Machine-learning estimates, not calculations

Within ML-estimated HSE06, Te substituting for Si paired with a single Be atom replacing Si at nearest-neighbour distance in 4H-SiC (remark: shallow levels aren't counted) is found to have a +1/0 thermodynamic level below the CBM of 2.84 eV.
Within ML-predicted HSE06, silicon on the oxygen site next to a copper atom at an interstitial site in monoclinic HfO2 (remark: shallow levels aren't counted) is found to have a charge transition level (+7/+5) below the conduction band minimum of 3.85 eV.
Within surrogate HSE06, a complex of substitutional Ga on the N sublattice and S in place of one N atom in β-Si3N4 (space group P63/m) is found to have a binding energy (positive if they attract) (Ga_N(+2) + S_N(+1) → Ga_N–S_N(+3)) of -0.55 eV.
Li_Si bound to a nearest-neighbour Si vacancy in orthorhombic NiSi was studied in ML-r2SCAN, where its hopping barrier for long-range diffusion equals 1.65 eV.